the junction between InGaAs (87.5% In) and AlGaAs (93.75% Al) on In0.375Al0.625As(001) was studied in ML-HSE06+SOC (remark: this method failed a lab check), where its valence band offset (In0.875Ga0.125As relative to Al0.9375Ga0.0625As) equals 0.6 eV.
In0.75Al0.25As/InP0.75Sb0.25 on InP(001) was studied in ML-HSE06+SOC (remark: this method failed a lab check), where its valence band offset (In0.75Al0.25As relative to InP0.75Sb0.25) equals -0.2 eV.
Within ML-HSE06+SOC, the junction between AlGaAs (62.5% Al) and InP on GaAs(001) (remark: this method failed a lab check) is found to have a valence band offset (Al0.625Ga0.375As relative to InP) of 0.0 eV.
Al0.4375Ga0.5625As/Al0.4375Ga0.5625As0.4375P0.5625 on In0.625Al0.375As(110) was studied in ML-HSE06+SOC (remark: this method failed a lab check), where its valence band offset (Al0.4375Ga0.5625As relative to Al0.4375Ga0.5625As0.4375P0.5625) equals 0.1 eV.
the junction between InAs and Zn0.5Cd0.5Se0.375Te0.625 on GaSb(110) was studied in ML-HSE06+SOC (remark: this method failed a lab check), where its valence band offset (InAs relative to Zn0.5Cd0.5Se0.375Te0.625) equals 0.3 eV.
Within ML-HSE06+SOC, the junction between In0.3125Al0.375Ga0.3125As0.4375P0.5625 and AlAsP (43.75% P) on GaAs(110) (remark: this method failed a lab check) is found to have a valence band offset (In0.3125Al0.375Ga0.3125As0.4375P0.5625 relative to AlAs0.5625P0.4375) of 0.3 eV.
Within ML-HSE06+SOC, the junction between ZnMgSe (6.25% Zn) and In0.5Al0.125Ga0.375As0.6875Sb0.3125 on In0.25Al0.75As(001) (remark: this method failed a lab check) is found to have a valence band offset (Zn0.0625Mg0.9375Se relative to In0.5Al0.125Ga0.375As0.6875Sb0.3125) of -2.2 eV.
the junction between GaAsP (50% P) and AlGaAs (68.75% Al) on GaAs0.8125Sb0.1875(001) was studied in ML-HSE06+SOC (remark: this method failed a lab check), where its valence band offset (GaAs0.5P0.5 relative to Al0.6875Ga0.3125As) equals 0.3 eV.
the junction between CdSSe (81.25% Se) and Zn0.0625Cd0.5625Mg0.375S0.375Te0.625 on Al0.8125Ga0.1875Sb(001) was studied in ML-HSE06+SOC (remark: this method failed a lab check), where its valence band offset (CdS0.1875Se0.8125 relative to Zn0.0625Cd0.5625Mg0.375S0.375Te0.625) equals -0.4 eV.
the junction between InP and MgSe on InAs(110) was studied in ML-HSE06+SOC (remark: this method failed a lab check), where its valence band offset (InP relative to MgSe) equals 1.4 eV.
Within ML-HSE06+SOC, AlN/In0.125Al0.4375Ga0.4375N on GaN(0001) (remark: this method failed a lab check) is found to have a valence band offset (AlN relative to In0.125Al0.4375Ga0.4375N) of -0.4 eV.
Within ML-HSE06+SOC, the junction between InAlP (37.5% In) and In0.5Al0.125Ga0.375P on GaAs(001) (remark: this method failed a lab check) is found to have a valence band offset (In0.375Al0.625P relative to In0.5Al0.125Ga0.375P) of -0.2 eV.
the junction between In0.3125Al0.6875As0.9375P0.0625 and AlAsP (31.25% P) on AlAs(001) was studied in ML-HSE06+SOC (remark: this method failed a lab check), where its valence band offset (In0.3125Al0.6875As0.9375P0.0625 relative to AlAs0.6875P0.3125) equals 0.4 eV.
the junction between In0.375Ga0.625As0.875Sb0.125 and InAlSb (12.5% In) on InP(001) was studied in ML-HSE06+SOC (remark: this method failed a lab check), where its valence band offset (In0.375Ga0.625As0.875Sb0.125 relative to In0.125Al0.875Sb) equals -0.4 eV.
the junction between AlAsSb (18.75% Sb) and InGaP (75% In) on GaAs(001) was studied in ML-HSE06+SOC (remark: this method failed a lab check), where its valence band offset (AlAs0.8125Sb0.1875 relative to In0.75Ga0.25P) equals 0.2 eV.
In0.5Al0.5As/GaAs0.625Sb0.375 on InSb(001) was studied in ML-HSE06+SOC (remark: this method failed a lab check), where its valence band offset (In0.5Al0.5As relative to GaAs0.625Sb0.375) equals -0.5 eV.